Surrogate-model predictions for known or invented materials (not calculations).

| Formula | Symmetry | Case | Functional | Change in net magnetic moment per vacancy [μ_B] |
|---|---|---|---|---|
| AgTi3 | Pm-3m | neutral Ag vacancy | ML-r2SCAN | 0.127 |